formula & symmetry & theory & birefringence Δn \\
\hline
W$_{2}$LuRbO$_{8}$ & P$\bar{1}$ & ML-r2SCAN, of the electrons alone, at long wavelengths & 0.12 \\
Y$_{4}$Si$_{3}$O$_{12}$ & P$\bar{1}$ & ML-DFT (r2SCAN) & 0.03 \\
LiNa$_{2}$Cl$_{3}$F$_{16}$ & P$\bar{1}$ & ML-hybrid DFT (HSE06) & 0.15 \\
BaSn(LaO3)2 & R-3 & ML-DFT (r2SCAN) & 0.10 \\
BiCsO$_{2}$ & C2/c & ML-hybrid DFT (HSE06) & 0.24 \\
W$_{7}$VMn$_{7}$ZrBa$_{7}$O$_{45}$ & P312 & ML-DFT (r2SCAN) & 0.30 \\
SnZnTe$_{2}$ & P6$_{3}$mc & ML-r2SCANh, of the electrons alone, at long wavelengths & 0.32 \\
MgMn$_{3}$P$_{4}$O$_{14}$ & Cm & ML-r2SCAN+U and HSE06 & 0.02 \\
Sc$_{4}$MgO$_{8}$ & C2 & ML-r2SCAN+U and HSE06 & 0.10 \\
Al$_{2}$GaScLa$_{4}$O$_{12}$ & R$\bar{3}$ & ML-r2SCAN, of the electrons alone, at long wavelengths & 0.03 \\
NbLiRb$_{2}$Se$_{4}$ & F$\bar{4}$3m & ML-r2SCAN and r2SCAN+rVV10 & 0.01 \\
In$_{2}$Ca$_{2}$Se$_{4}$S & P$\bar{3}$m1 & ML-hybrid DFT (HSE06) & 0.05 \\
GaBaPO & P6$_{3}$mc & ML-DFT (r2SCAN) & 0.61 \\
Dy$_{6}$O$_{8}$S & R$\bar{3}$ & ML-hybrid DFT (HSE06) & 0.01 \\
BaGe2O4 & P2/c & ML-hybrid DFT (HSE06) & 0.07 \\
WCaNi$_{2}$O$_{6}$ & C2/c & ML-DFT (r2SCAN) & 0.11 \\
GaBiO$_{2}$S & P4mm & ML-hybrid DFT (HSE06) & 0.18 \\
AlInTeO$_{6}$ & P312 & ML-DFT (r2SCAN) & 0.07 \\
TaScPtO$_{6}$ & P4$_{2}$nm & ML-DFT (r2SCAN) & 0.17 \\
PtCdF$_{6}$ & R$\bar{3}$ & ML-DFT (r2SCAN) & 0.04 \\
LuBiO3 & Pnma & ML-DFT (r2SCAN) & 0.07 \\
Mn$_{4}$Mg$_{4}$YLa$_{7}$S$_{24}$ & P2$_{1}$/c & ML-r2SCAN+U and HSE06 & 0.15 \\
Sc$_{7}$BiTe$_{12}$ & C2/m & ML-r2SCAN and r2SCAN+rVV10 & 0.25 \\
NbBi$_{3}$O$_{7}$ & P$\bar{1}$ & ML-r2SCAN, of the electrons alone, at long wavelengths & 0.07 \\
Al(C2H5)2(SBr4)2 & P-1 & ML-hybrid DFT (HSE06) & 0.14 \\
Ba12MgGa2Se7S9 & I-4m2 & ML-hybrid DFT (HSE06) & 0.02 \\
CdBaP$_{2}$ & P$\bar{6}$m2 & ML-hybrid DFT (HSE06) & 0.33 \\
AuSrBaP & F$\bar{4}$3m & ML-hybrid DFT (HSE06) & 0.00 \\
Ca2V2O7 & P3 & ML-DFT (r2SCAN) & 0.09 \\
V$_{2}$TiO$_{6}$ & Pmn2$_{1}$ & ML-HSE06, on the structure from r2SCAN+U, of the electrons alone, at long wavelengths & 0.17 \\
NiMg$_{3}$O$_{4}$ & P4/m & ML-r2SCAN+U & 0.01 \\
Hf6Zr4SnO21 & P-1 & ML-r2SCAN, of the electrons alone, at long wavelengths & 0.10 \\